Read every value below as a machine-learned estimate of what the stated method would give, not as a calculation or measurement. Some random noise has been added.

[ML-predicted r2SCAN] The segregation energy for Sb on the Si sublattice at the buried interface of amorphous Dy0.9Si0.1O1.55-covered SiGe(001) (remark: an idealized interface; a learned potential made the glass) is -0.19 eV.
Within the ML-predicted r2SCAN approximation, the interfacial segregation energy (energy at the preferred interface site, taking the semiconductor interior as zero) for one Co atom in an interstitial position at the Si(111) face beneath a layer of ScPt (remark: an idealized interface) takes the value -1.3 eV.
Here the bulk-to-interface segregation energy for Ga on a host lattice site sitting between the CrGe film and the Si(111) surface (remark: an idealized interface) is given by ML-predicted r2SCAN as about -0.9 eV.
For an interstitial Zr atom in the interfacial region of VSn2/Ge(111) (remark: an idealized interface), the ML-predicted r2SCAN segregation energy (energy change on moving the dopant from inside the semiconductor to its most stable interface site) is about -2.06 eV.
In the ML-predicted r2SCAN description of one Nb atom in an interstitial position placed at the V3Pt (relaxed from COD 1538794)-on-Ge(110) interface (remark: an idealized interface), the segregation energy (dopant energy at the best interface site minus that inside the semiconductor) is about -1.8 eV.
In the ML-predicted r2SCAN description of the LaB6 (relaxed from COD 2104747)/Si(111) heterointerface hosting an extra Sc atom between lattice sites (remark: an idealized interface), the best-site segregation energy (interface minus semiconductor interior) is -1.3 eV.
For Se at a site normally held by Si at the junction of Nb and Si(110) (remark: an idealized interface), ML-predicted r2SCAN gives the segregation energy per dopant atom as -2.43 eV.
ML-predicted r2SCAN | a substitutional In atom at the junction of Ru2Si and SiGe(110) (remark: an idealized interface) | interface segregation energy (referenced to the dopant inside the semiconductor, negative if the best interface site attracts it) | -1.26 eV
Estimated segregation energy (best interface site versus semiconductor bulk, negative values favour pile-up) for the Pd5In3/Ge(001) heterointerface hosting a single C atom replacing Ge (remark: an idealized interface) (ML-predicted r2SCAN): -0.6 eV.
For one Ag atom in an interstitial position sitting between the LaZn (relaxed from COD 9008827) film and the Si(001) surface (remark: an idealized interface), ML-predicted r2SCAN gives the best-site segregation energy as about -2.21 eV.
For reference, the ML-predicted r2SCAN interfacial segregation energy for an interstitial Fe atom at the interface between Pd and SiGe(001) (remark: an idealized interface) is -1.8 eV.
